These calculated values have been blurred a little, so none is exact

According to approximate HSE06, a lanthanum–zirconium defect pair (La_Hf–Zr_Hf) in ferroelectric orthorhombic HfO2 (remark: the host may rearrange around La_Hf–Zr_Hf(+1)) has a transition level above valence band (+1/0) of 0.76 eV. At the approximate HSE06 level, Ga on Ti's site next to interstitial H in rutile TiO2 [P42/mnm] (remark: sensitive to the host's soft mode) shows a transition level above valence band (0/-1) of 3.32 eV. According to approximate HSE06, a fluorine–phosphorus defect pair (F_O–P_Si) in sinoite (Si2N2O) has a transition level above valence band (+2/+1) of 1.74 eV. At the approximate HSE06 level, a hafnium–magnesium defect pair (Hf_Al–Mg_Al) in alpha-Al2O3 [R-3c] shows a transition level above valence band (0/-1) of 7.32 eV. According to approximate HSE06, Y on Ge's site next to a vacancy of O in alpha-quartz GeO2 [P3121] (remark: the host may rearrange around Y_Ge–v_O(-1)) has a transition level above valence band (+1/-1) of 3.71 eV. At the approximate HSE06 level, a calcium–zirconium defect pair (Ca_Al–Zr_Al) in AlN shows a transition level above valence band (0/-1) of 5.06 eV. At the approximate HSE06 level, an oxygen–vacancy defect pair (O_C–V_Si) in zinc-blende SiC shows a transition level above valence band (+1/0) of 0.6 eV. According to approximate HSE06, Ge on Y's site next to N on O's site in cubic Y2O3 [Ia-3] (remark: some electrons of Ge_Y–N_O(-3) may be the host's own) has a transition level above valence band (-2/-3) of 5.12 eV.